Surrogate-model predictions for materials that may not exist (not simulated directly).

Q: What does ML-r²SCAN give for Mg4Pt3 (space group No. 8)?
A: The bulk modulus B0 is 100 GPa.

Q: What does ML-r²SCAN give for SrMgPdZn2 (space group No. 44)?
A: The bulk modulus B0 is 55 GPa.

Q: What does ML-r²SCAN give for Si32AuC34 (space group I-42d)?
A: The bulk modulus B0 is 234 GPa.

Task: estimate the ML-r2SCAN+rVV10 result for Ba2NiGe (space group No. 160).
Answer: bulk modulus B0 18.3 GPa

Task: estimate the ML-r²SCAN result for Y2LaRhAl2N2 (space group No. 115).
Answer: bulk modulus B0 116 GPa

Task: estimate the ML-r²SCAN result for SrAc4BePdO9 (space group No. 122).
Answer: bulk modulus B0 126 GPa

Q: What does ML-r²SCAN give for Ba3Bi2(PO4)4 (space group No. 15)?
A: The bulk modulus B0 is 59 GPa.

Q: What does ML-r²SCAN give for Ba3AgPdO6 (space group No. 167)?
A: The bulk modulus B0 is 96 GPa.

Q: What does ML-r2SCAN+U give for MgTiNi3Pd3O12 (space group No. 44)?
A: The bulk modulus B0 is 168 GPa.

Task: estimate the ML-r²SCAN result for AlMo3O6 (space group No. 2).
Answer: bulk modulus B0 204 GPa

Q: What does ML-r²SCAN give for La3MgAl2O9 (space group No. 164)?
A: The bulk modulus B0 is 185 GPa.

Task: estimate the ML-r²SCAN result for Ba2ZnSi (space group No. 38).
Answer: bulk modulus B0 26.2 GPa

Task: estimate the ML-r²SCAN result for TlPbBi2NiTa3O13 (space group P1).
Answer: bulk modulus B0 102 GPa

Task: estimate the ML-r2SCAN+rVV10 result for Cs2LuBiSe4 (space group No. 10).
Answer: bulk modulus B0 39.7 GPa

Q: What does ML-r2SCAN+rVV10 give for barium digermanide (space group No. 164)?
A: The bulk modulus B0 is 49.9 GPa.

Task: estimate the ML-r²SCAN result for LaTa(PO4)2(SO4) (space group No. 9).
Answer: bulk modulus B0 58 GPa

Q: What does ML-r²SCAN give for MgSi2CTe4 (space group No. 199)?
A: The bulk modulus B0 is 24.1 GPa.

Task: estimate the ML-GGA-PBEsol result for V15CuPd7S26 (space group No. 164).
Answer: bulk modulus B0 124 GPa

Task: estimate the ML-r2SCAN+U result for Ti3Sn2O10 (space group Pbcn).
Answer: bulk modulus B0 218 GPa

Task: estimate the ML-r²SCAN result for Y9Mg21ZnCo3Pt12 (space group No. 12).
Answer: bulk modulus B0 80 GPa

Q: What does ML-r2SCAN+rVV10 give for Li2AcV2O6 (space group No. 51)?
A: The bulk modulus B0 is 153 GPa.

Q: What does ML-r²SCAN give for V4MnN2As (space group No. 187)?
A: The bulk modulus B0 is 160 GPa.

Task: estimate the ML-r²SCAN result for Sr4Ca2Ni3Sn24 (space group No. 129).
Answer: bulk modulus B0 51.3 GPa

Task: estimate the ML-r²SCAN result for Ga3Re2OsSi3 (space group No. 1).
Answer: bulk modulus B0 201 GPa

Q: What does ML-GGA-PBEsol give for CsSc3Ru2Al (space group No. 139)?
A: The bulk modulus B0 is 32.2 GPa.

Task: estimate the ML-r²SCAN result for Ca3B3Pd2Ru (space group No. 65).
Answer: bulk modulus B0 90 GPa

Task: estimate the ML-r²SCAN result for LuRh2GaP (space group I4mm).
Answer: bulk modulus B0 160 GPa

Q: What does ML-r²SCAN give for Ag3MgP (space group No. 164)?
A: The bulk modulus B0 is 79 GPa.

Q: What does ML-r²SCAN give for TaVMn2 (space group No. 123)?
A: The bulk modulus B0 is 225 GPa.

Task: estimate the ML-r²SCAN result for Ni2AgCa2 (space group P4/mbm).
Answer: bulk modulus B0 64 GPa

Q: What does ML-r²SCAN give for SrLa3Ni8 (space group No. 8)?
A: The bulk modulus B0 is 89 GPa.

Q: What does ML-r2SCAN+rVV10 give for Ba4BiI5 (space group No. 12)?
A: The bulk modulus B0 is 16.5 GPa.